ML-DFT-r2SCAN gives Ga<sub>4</sub>InMg<sub>3</sub>Ce<sub>2</sub> in P-4m2 an unscreened plasma frequency of 2.91 eV.

ML-DFT-r2SCAN gives PdNiNbMgCaSr in R-3m an unscreened plasma frequency of 2.56 eV.

ML-DFT-r2SCAN predicts that Pt<sub>2</sub>Pd<sub>4</sub>In in C2/m has an unscreened plasma frequency of 3.97 eV.

ML-DFT-r2SCAN gives CaAg2WS4 in Imm2 an unscreened plasma frequency of 1.11 eV.

ML-DFT-r2SCAN gives GaInCuZr in Pmmm an unscreened plasma frequency of 4.87 eV.

ML-DFT-r2SCAN predicts that Zn<sub>2</sub>Mg<sub>3</sub>As in Fd-3m has an unscreened plasma frequency of 3.62 eV.

ML-DFT-r2SCAN gives Ta6Mo3Fe in Pm an unscreened plasma frequency of 3.82 eV.

ML-DFT-r2SCAN gives ZnPt<sub>5</sub> in P4/mmm an unscreened plasma frequency of 6.42 eV.

ML-DFT-r2SCAN predicts that Y2AuGa3 in P3m1 has an unscreened plasma frequency of 2.18 eV.

ML-r2SCAN+U predicts that AlFePb<sub>2</sub>O<sub>6</sub> in Fm-3m has an unscreened plasma frequency of 2.09 eV.

ML-DFT-r2SCAN gives Mn<sub>4</sub>Y<sub>3</sub>Si<sub>4</sub> in Immm an unscreened plasma frequency of 1.66 eV.

ML-DFT-r2SCAN gives Al<sub>4</sub>Cu<sub>5</sub> in I4/mmm an unscreened plasma frequency of 6.81 eV.